Estimated by a model fitted to DFT

Q: What does ML-predicted HSE06 give for a complex of a Ge_Si substitution and a W_Hf substitution in hafnon (HfSiO4)?
A: The pair binding energy at total charge +1 is 0.11 eV.

Q: What does ML-HSE06 give for a complex of an Y atom occupying a Mg site and a Fe atom at an interstitial site in rock-salt MgO?
A: The binding energy (attraction positive) for Y_Mg(0) + Fe_i(0) → Y_Mg–Fe_i(0) is 0.53 eV.

Q: What does ML-predicted HSE06 give for the B_La-Mg_Al pair in rhombohedral LaAlO3?
A: The pair binding energy (B_La(+2) + Mg_Al(-1) → B_La–Mg_Al(+1)) is 1.07 eV.

Q: What does ML-predicted HSE06 give for As occupying one N site as a nearest neighbour of substitutional B on the Al site in wurtzite AlN (P63mc)?
A: The charge-conserving binding energy for As_N(+1) + B_Al(0) → As_N–B_Al(+1) is 1.4 eV.

Q: What does ML-predicted HSE06 give for Ag on Si's site next to Sn on Si's site in diamond cubic Si?
A: The neutral binding energy is 0.29 eV.

Q: What does ML-HSE06 give for an As atom occupying a Te site next to Sb substituting for Cd in zinc-blende CdTe (F-43m)?
A: The binding energy at E_F = mid-gap is 0.65 eV.

Q: What does estimated HSE06 give for the Ca_In-V_O complex in InGaZnO4 (P2/m) (an ordered alloy)?
A: The complex binding energy, Ca_In(-1) + v_O(+2) → Ca_In–v_O(+1) is 0.75 eV.

Q: What does ML-HSE06 give for Sc occupying one Ga site with In occupying one Ga site as its nearest neighbour in zinc-blende GaAs?
A: The binding energy evaluated at the valence band's top is -0.01 eV.

Task: estimate the ML-HSE06 result for the Ca vacancy paired with the Cr interstitial at nearest-neighbour distance in fluorite CaF2.
Answer: binding energy (positive if they attract) (Fermi level at the conduction band's bottom) -0.15 eV

Task: estimate the estimated HSE06 result for platinum substituting for silicon beside a B_Si substitution in 4H-SiC (P63mc).
Answer: fixed-charge binding energy (q = 0) 0.71 eV

Task: estimate the ML-estimated HSE06 result for the Si_O substitutional defect and W on the Hf sublattice side by side in monoclinic HfO2 (P21/c).
Answer: neutral-state association energy 2.56 eV

Task: estimate the ML-predicted HSE06 result for a nearest-neighbor pair of a Fe interstitial and Hf substituting for Al in alpha-Al2O3 (R-3c).
Answer: pair binding energy (Hf_Al(0) + Fe_i(0) → Hf_Al–Fe_i(0)) 1.1 eV